Estimated by a model fitted to DFT

With estimated HSE, we obtain for a S substitutional on O paired with a B substitutional on Sn (S_O–B_Sn) in tetragonal OSn a complex binding energy for (B_Sn-S_O)^{0} formed from B_Sn^{0} + S_O^{0} (positive = bound) of 0.54 eV.
With ML-estimated HSE, we obtain for F in an interstitial position paired with a Ga substitutional on P (F_i–Ga_P) in InP (remark: shallow levels aren't counted) a charge-state transition level (0/+) referenced to the VBM of 0.47 eV.
With ML-predicted HSE, we obtain for Mg on Cd's site next to N on Te's site in zinc-blende CdTe (F-43m) a complex binding energy for (Mg_Cd-N_Te)^{-} formed from Mg_Cd^{0} + N_Te^{-} (positive = bound) of 0.32 eV.
Calculations on N in an interstitial position paired with an Al substitutional on Ca (N_i–Al_Ca) in fluorite CaF2 with ML-estimated HSE (remark: shallow levels aren't counted) yield a charge-state transition level (+/2+) referenced to the VBM of 3.26 eV.
With ML-predicted HSE, we obtain for In on Ga's site next to Nb on Ga's site in zinc-blende GaAs (F-43m) (remark: shallow levels aren't counted) a charge-state transition level (0/+) referenced to the VBM of 0.71 eV.
Calculations on vanadium in an interstitial position paired with a Bi substitutional on Si in zinc-blende Si0.5Ge0.5 (atomically ordered alloy) with ML-HSE yield a complex binding energy for E_F at the VBM (positive = bound) of -0.32 eV.
With ML-estimated HSE, we obtain for a Ta substitutional on Hf paired with a Na substitutional on Zr (Ta_Hf–Na_Zr) in ordered Hf0.5Zr0.5O2 (No. 7) (atomically ordered alloy) a complex binding energy for (Na_Zr-Ta_Hf)^{4-} formed from Na_Zr^{3-} + Ta_Hf^{-} (positive = bound) of -0.2 eV.
With surrogate HSE, we obtain for Li in an interstitial position paired with a F substitutional on O (Li_i–F_O) in cubic In2O3 a complex binding energy for (F_O-Li_i)^{2+} formed from F_O^{+} + Li_i^{+} (positive = bound) of -0.35 eV.
With ML-predicted HSE, we obtain for interstitial O paired with Cr in an interstitial position (O_i–Cr_i) in α-Al2O3 (No. 167) a complex binding energy for (Cr_i-O_i)^{3+} formed from Cr_i^{3+} + O_i^{0} (positive = bound) of 0.49 eV.
With ML-r²SCAN, we obtain for the P–vacancy pair moving on the N sublattice in GaN (q=+3) a migration barrier of 3.13 eV.
Calculations on Mo on Ga's site next to a vacancy of Ga in β-Ga2O3 (C2/m) with ML-HSE yield a complex binding energy for (Mo_Ga-V_Ga)^{0} formed from Mo_Ga^{2+} + V_Ga^{2-} (positive = bound) of 2.97 eV.
With ML-HSE, we obtain for Al on Si's site next to Bi on Si's site in diamond cubic Si (Fd-3m) a complex binding energy for (Al_Si-Bi_Si)^{0} formed from Al_Si^{-} + Bi_Si^{+} (positive = bound) of 0.67 eV.
Calculations on vanadium migration by the interstitial mechanism in Y3Al5O12 (Ia-3d) (garnet, charge +2) with estimated r²SCAN yield a migration barrier of 1.22 eV.
With ML-predicted HSE, we obtain for F in an interstitial position paired with a Ga substitutional on C (F_i–Ga_C) in 4H-CSi (No. 186) a complex binding energy for (Ga_C-F_i)^{-} formed from Ga_C^{0} + F_i^{-} (positive = bound) of 0.76 eV.
With ML-r²SCAN, we obtain for the Fe–vacancy pair moving on the Sc sublattice in bixbyite O3Sc2 (q=-2) a migration barrier of 2.49 eV.
With ML-r²SCAN, we obtain for N migration by the interstitial mechanism in BAs (F-43m) (zinc-blende, charge 0) a migration barrier of 1.48 eV.
Calculations on a Sn substitutional on Zr paired with a C substitutional on O (Sn_Zr–C_O) in monoclinic O2Zr (No. 14) with ML-HSE (remark: shallow levels aren't counted) yield a charge-state transition level (4-/2-) referenced to the VBM of 5.12 eV.
Calculations on a Li substitutional on Ti paired with a Ge substitutional on Ti (Li_Ti–Ge_Ti) in rutile O2Ti (No. 136) with surrogate HSE yield a complex binding energy for E_F at midgap (positive = bound) of -0.01 eV.
With ML-estimated HSE, we obtain for vanadium in an interstitial position paired with a Mg substitutional on Zn in OZn a complex binding energy for (Mg_Zn-vanadium_i)^{2+} formed from Mg_Zn^{0} + vanadium_i^{2+} (positive = bound) of 0.01 eV.
With estimated HSE, we obtain for substitutional Si paired with substitutional O (Si_Ge–O_Ge) in Ge a complex binding energy for E_F at the VBM (positive = bound) of 0.22 eV.
With ML-predicted HSE, we obtain for a La substitutional on Si paired with a B substitutional on Si (La_Si–B_Si) in N2OSi2 (No. 36) a complex binding energy for (B_Si-La_Si)^{2-} formed from B_Si^{-} + La_Si^{-} (positive = bound) of -0.24 eV.
With ML-estimated HSE, we obtain for a S substitutional on O paired with a Br substitutional on O (S_O–Br_O) in HfO4Si (No. 141) a complex binding energy for (Br_O-S_O)^{5+} formed from Br_O^{+} + S_O^{4+} (positive = bound) of -0.7 eV.
Calculations on Ga_i migration in bulk 2H-S2W (q=-1) with estimated r²SCAN yield a migration barrier of 1.22 eV.
With ML-predicted HSE, we obtain for Co in an interstitial position paired with a C substitutional on O (Co_i–C_O) in m-HfO2 (remark: shallow levels aren't counted) a charge-state transition level (3+/5+) referenced to the VBM of 2.21 eV.
Calculations on a Lu substitutional on Al paired with a Ga substitutional on Al (Lu_Al–Ga_Al) in AlN with estimated HSE yield a complex binding energy for E_F at the CBM (positive = bound) of -0.02 eV.
Calculations on Co in an interstitial position paired with a Fe substitutional on B (Co_i–Fe_B) in h-BN (No. 194) with ML-predicted HSE yield a complex binding energy for (Fe_B-Co_i)^{0} formed from Fe_B^{-} + Co_i^{+} (positive = bound) of 2.31 eV.
Calculations on a vacancy on the O sublattice paired with a Hf substitutional on Zn (V_O–Hf_Zn) in GaInO4Zn (No. 10) (atomically ordered alloy) with ML-HSE yield a complex binding energy for (Hf_Zn-V_O)^{4+} formed from Hf_Zn^{2+} + V_O^{2+} (positive = bound) of -1.24 eV.
Calculations on N in an interstitial position paired with an Al substitutional on Mg (N_i–Al_Mg) in MgO with surrogate HSE yield a complex binding energy for E_F at midgap (positive = bound) of 0.85 eV.
With estimated r²SCAN, we obtain for Sb_i migration in diamond-cubic C (q=-1) a migration barrier of 5.9 eV.
With ML-estimated HSE, we obtain for bromine at the arsenic position next to hydrogen at an interstitial site in CuAu-I ordered In0.5Ga0.5As (an ordered alloy) (remark: shallow levels aren't counted) a charge-state transition level (+/3+) referenced to the VBM of 0.33 eV.
Calculations on a Si substitutional on Ga paired with a C substitutional on Ga (Si_Ga–C_Ga) in GaP with estimated HSE yield a complex binding energy for neutral pair from neutral constituents (positive = bound) of 1.17 eV.
With ML-HSE, we obtain for a Zr substitutional on Ti paired with a La substitutional on Sr (Zr_Ti–La_Sr) in antiferrodistortive O3SrTi a complex binding energy for E_F at the CBM (positive = bound) of -0.19 eV.